Machine-learning estimates, not calculations

theta-Al2O3, beryllium in place of one aluminum atom paired with fluorine replacing an oxygen atom / ML-HSE06 / binding energy (positive if they attract) (Fermi level at the valence band's top): 0.01 eV
HfO2 in P21/c, Fe migration by the interstitial mechanism, monoclinic, charge 0 / ML-estimated r2SCAN / migration enthalpy: 2.28 eV